Crystal & Theory & Remark & Separation work [J m⁻²] \\
\hline
SiO$_{2}$(100) (P4$_{1}$2$_{1}$2)/orthorhombic MoO$_{3}$(100) interface & ML-r2SCAN+rVV10 & this method failed a lab check & 1.22 \\
rhombohedral SrSn$_{2}$As$_{2}$(0001)/HfO$_{2}$(010) (Pbca) interface & ML-r2SCAN+rVV10 & this method failed a lab check & 0.50 \\
P63/mmc Ti2AlC(0001) on Fm-3m Al(110) & ML-r2SCAN+rVV10 & this method failed a lab check & 3.63 \\
rock-salt LiF(100)/tetragonal InPS$_{4}$(100) interface & ML-r2SCAN+rVV10 & this method failed a lab check & 0.12 \\
orthorhombic YBO$_{3}$(100)/cubic Y$_{3}$Al$_{5}$O$_{12}$(110) interface & ML-r2SCAN+rVV10 & this method failed a lab check & 2.52 \\
tetragonal PbTiO$_{3}$(100)/tetragonal Sr$_{2}$ZnN$_{2}$(001) interface & ML-r2SCAN+rVV10 & this method failed a lab check & 2.60 \\
Fm-3m YH2(110) on P3121 GeO2(10-10) & ML-r2SCAN+rVV10 & this method failed a lab check & 3.02 \\
R-3m LaCuO2(01-12) on P3121 GeO2(10-10) & ML-r2SCAN+rVV10 & this method failed a lab check & 2.00 \\
cubic BaF$_{2}$(111)/cubic YIr$_{2}$(111) interface & ML-r2SCAN+rVV10 & this method failed a lab check & 1.22 \\
F-43m CdTe(100) on R-3m NaInS2(10-14) & ML-r2SCAN+rVV10 & this method failed a lab check & 0.37 \\
Pnnm OsP2(101) on Fm-3m K2PtCl6(100) & ML-r2SCAN+rVV10 & this method failed a lab check & 0.31 \\
cubic AlP(110)/zircon-type YVO$_{4}$(100) interface & ML-r2SCAN+rVV10 & this method failed a lab check & 1.05 \\
tetragonal TiAlN$_{2}$(001) [rock salt (100)]/hexagonal HfB$_{2}$(10$\bar{1}$1) interface, fit 2 & ML-r2SCAN+rVV10 & this method failed a lab check & 2.68 \\
hexagonal K$_{3}$Bi(0001)/cubic BaF$_{2}$(111) interface & ML-r2SCAN+rVV10 & this method failed a lab check & 0.30 \\
P6/mmm YSi2(10-11) on Pnma CsPbBr3(010) & ML-r2SCAN+rVV10 & this method failed a lab check & 0.56 \\
cubic RuAl(100)/orthorhombic Ca$_{3}$SiO(100) interface & ML-r2SCAN+rVV10 & this method failed a lab check & 2.80 \\
tetragonal Mo$_{5}$Si$_{3}$(100)/zircon-type ZrSiO$_{4}$(110) interface & ML-r2SCAN+rVV10 & this method failed a lab check & 1.36 \\
orthorhombic YCuS$_{2}$(100)/monoclinic SrGa$_{4}$O$_{7}$(100) interface & ML-r2SCAN+rVV10 & this method failed a lab check & 1.62 \\
tetragonal BaTiO$_{3}$(100)/fcc Cu(111) interface, fit 2 & ML-r2SCAN+rVV10 & this method failed a lab check & 1.36 \\
orthorhombic BaPd(010)/rhombohedral ZrCl$_{2}$(0001) interface & ML-r2SCAN+rVV10 & this method failed a lab check & 0.48 \\
cubic LaS(100)/orthorhombic Y$_{3}$TaO$_{7}$(110) interface & ML-r2SCAN+rVV10 & this method failed a lab check & 1.17 \\
fluorite CaF$_{2}$(110)/hexagonal Ta$_{2}$GaC(0001) interface & ML-r2SCAN+rVV10 & this method failed a lab check & 1.12 \\
orthorhombic NiSi(001)/cubic Fe(110) interface & ML-r2SCAN+rVV10 & this method failed a lab check & 3.92 \\
hexagonal LaBr$_{3}$(10$\bar{1}$1)/cubic BaSnO$_{3}$(100) interface, fit 2 & ML-r2SCAN+rVV10 & this method failed a lab check & 0.63 \\
δ-Ni$_{2}$Si(100)/cubic GaN(110) interface & ML-r2SCAN+rVV10 & this method failed a lab check & 2.57 \\
monoclinic ZrO$_{2}$(110)/C15 HfMo$_{2}$(111) interface & ML-r2SCAN+rVV10 & this method failed a lab check & 2.75 \\
perovskite LaRhO$_{3}$(001)/orthorhombic Sc$_{2}$Se$_{3}$(001) interface & ML-r2SCAN+rVV10 & this method failed a lab check & 1.74 \\
cubic MgAl$_{2}$O$_{4}$(100)/L12 NbIr$_{3}$(110) interface & ML-r2SCAN+rVV10 & this method failed a lab check & 2.96 \\
cubic FeNi$_{3}$(111)/rhombohedral NiBr$_{2}$(0001) interface & ML-r2SCAN+rVV10 & this method failed a lab check & 0.68 \\
cubic BeSe(110)/α-Ge$_{3}$N$_{4}$(10$\bar{1}$0) interface & ML-r2SCAN+rVV10 & this method failed a lab check & 1.34 \\
AlB2-type YSi$_{2}$(10$\bar{1}$1)/hexagonal MoSe$_{2}$(0001) interface, fit 2 & ML-r2SCAN+rVV10 & this method failed a lab check & 0.42 \\
hexagonal TaB$_{2}$(10$\bar{1}$2)/cubic CuI(110) interface, fit 2 & ML-r2SCAN+rVV10 & this method failed a lab check & 1.56 \\